compound; symmetry; case; method; ionization energy [eV]
Cd2Mn2TeSe3; C2; (101) surface, from the bulk band edges; ML-HSE06; 6.24